| formula | space group | functional | universal anisotropy index |
|---|---|---|---|
| Bi₂ZnO₄ | Cm | ML-r²SCAN | 2.28 |
| FeLa₃Sn₂ | Immm | ML-r²SCAN | 0.64 |
| Bi3HgCrS7 | P63 | ML-r²SCAN | 0.64 |
| LaIn2Ru3 | P4/mmm | ML-r²SCAN | 0.43 |